Estimates, from a fitted model

# ML-estimated modulus of compression [GPa]
MnAlAsO0.4F0.6: 72
Mg2NbLi5Si2: 53
Ca2NbFeO6: 166
TbFe2O4: 137
CoSc2O4: 184
F2: 4.01
Ag2Mo: 144
chromium sulfide chloride: 20.0
Y4Ti5O16: 198
Hf3Te2Ru10: 211
LaHSeO5: 71
Ta0.43W0.57B: 332
Ni2PbO4: 163
Ti0.99Sn0.01O2: 211
Zr0.95Ti0.05O2 (P4_2/nmc, No. 137): 177
SnPtSe: 136
Mn0.03PRuPt0.97: 244
HoZr5Sn4: 97
Al3C: 116
La2S4O15: 54
Ni2Mo3C0.7N0.3: 330
KCoI3: 14.3
Zn(BrO3)2: 20.8
OsC2: 379